Machine-learning estimates for real and hypothetical materials (not calculations).

Ac2Mg6Si2MoP10 in No. 176 by ML-r²SCAN => formation energy -0.8 eV per atom